Estimated by a model fitted to DFT

cubic AuZn(100)/tetragonal BaHfN<sub>2</sub>(001) interface by ML-predicted r2SCAN+rVV10 (remark: this method failed a lab check: work of separation) -> work of separation 1.16 J/m²
Im-3m Cs(110) on R-3m TlBiTe2(10-14) by ML-predicted r2SCAN+rVV10 (remark: this method failed a lab check: work of separation) -> work of separation 0.75 J/m²
hexagonal MoP(0001)/Fe2P-type Pd<sub>2</sub>Si(0001) interface by ML-predicted r2SCAN+rVV10 -> work of separation 4.41 J/m²
hexagonal HfB<sub>2</sub>(11-20)/orthorhombic TaVO<sub>5</sub>(101) interface by ML-predicted r2SCAN+rVV10 (remark: this method failed a lab check: work of separation) -> work of separation 1.79 J/m²
Pmn21 Cu2CdGeS4(010) on C2/c MgGeO3(11-1) by ML-predicted r2SCAN+rVV10 -> work of separation 0.67 J/m²
orthorhombic Ti<sub>6</sub>Ge<sub>5</sub>(010)/α-Th(100) interface by ML-predicted r2SCAN+rVV10 -> work of separation 2.64 J/m²
orthorhombic YSi(001)/monoclinic MgMoO<sub>4</sub>(110) interface by ML-predicted r2SCAN+rVV10 (remark: this method failed a lab check: work of separation) -> work of separation 0.91 J/m²
K(110) on Ti-ended CaTiO3(010) (orthorhombic perovskite structure) by ML-predicted r2SCAN+rVV10 (remark: this method failed a lab check: a work of adhesion's change between two substrates) -> work of separation 0.99 J/m²
rhombohedral SmSI(0001)/trigonal MgBe<sub>2</sub>N<sub>2</sub>(0001) interface by ML-predicted r2SCAN+rVV10 -> work of separation 0.23 J/m²
film of AgMg(110) on scheelite-structured LiYF<sub>4</sub>(112) by ML-predicted r2SCAN+rVV10 (remark: this method failed a lab check: a work of adhesion's change between two substrates) -> work of separation 0.52 J/m²
TiSi<sub>2</sub>(010) [Cmcm]/orthorhombic RuB<sub>2</sub>(001) interface by ML-predicted r2SCAN+rVV10 -> work of separation 3.87 J/m²
orthorhombic BaPd(010)/hexagonal CdSe(10-10) interface by ML-predicted r2SCAN+rVV10 (remark: this method failed a lab check: work of separation) -> work of separation 1.41 J/m²
cubic TiN(100)/monoclinic TaSe<sub>3</sub>(001) interface by ML-predicted r2SCAN+rVV10 -> work of separation 1.01 J/m²
orthorhombic Ba<sub>2</sub>ZnSb<sub>2</sub>(011)/orthorhombic ZnAs(100) interface by ML-predicted r2SCAN+rVV10 -> work of separation 0.84 J/m²
cubic MnS(100)/cubic pyrochlore Ca<sub>2</sub>Nb<sub>2</sub>O<sub>7</sub>(110) interface by ML-predicted r2SCAN+rVV10 -> work of separation 0.86 J/m²
cuprite Cu<sub>2</sub>O(111)/trigonal ZrSe<sub>2</sub>(0001) interface by ML-predicted r2SCAN+rVV10 -> work of separation 0.61 J/m²